ML estimates for materials that may not exist (not calculations)

Calculations on a-Fe–Zr–B (72 at.% Fe, 9 at.% Zr and 19 at.% B) with ML-r²SCAN (remark: a learned potential made the glass) yield a volumetric mass density of 7.25 g/cm³.
Calculations on a V_Sr^{0} center in monoclinic strontium yttrate (SrY2O4) (#15) (Sr-rich) with ML-r²SCAN yield an energy of formation of 9.01 eV.
Calculations on monoclinic Ba2Mn(PO4)2 (#12) with ML-r2SCAN+U yield a hole effective mass m_h* of 15.0 m_e.
With ML-r2SCAN with HSE06's shift, we obtain for a-Nb–As–Sb (63 at.% Nb, 3 at.% As and 34 at.% Sb) (remark: a learned potential made the glass; this method failed a lab check) an estimated E_g (Tauc) of 2.39 eV.
Calculations on a (101)-oriented orthorhombic ScWB3 surface (#63) with ML-RPBE yield a ΔE_H (RPBE) of -0.91 eV.
With ML-r2SCAN+U, we obtain for Mg2FeTaO6 (R3) (remark: without LO-TO splitting) a maximum zone-center phonon frequency (no LO-TO splitting) of 786 1/cm.
With an ML model of the study of adsorption in HSE06 (starting from r2SCAN's structures), we obtain for a (100)-oriented monoclinic CdFeCu26Ni8O36 surface (#4) an E_ads of CO (HSE06) of -0.95 eV.
Calculations on CoAl(110) on LiTaO3(10−10) (lithium niobate structure) with ML-r2SCAN+rVV10 (remark: this method failed a lab check) yield an interface separation energy of 1.23 J/m^2.
Calculations on hexagonal Pt2InSn2 (#194) with ML-r²SCAN yield an ω_p of 5.82 eV.
With ML-r2SCAN+rVV10 with HSE06 band edges, we obtain for Se vacancy in Be2SeS (I-42d) (remark: further charges may be stable) an acceptor ionization energy (0/-1) of 3.26 eV.
With ML-DD-RSH-CAM, we obtain for an Os_Mo center in monoclinic ZnMo2O7 (#4) (remark: further charges may be stable) an acceptor ionization energy (0/-1) of 4.50 eV.
With ML-r²SCAN, we obtain for a (112)-oriented tetragonal Zr4BiGe surface (#124) a workfunction of 3.55 eV.